Surrogate-model predictions

At the surrogate r2SCAN+rVV10 level, L10 MnPt (001)/cubic ZrIr3 (110) shows a separation work of 5.42 J/m².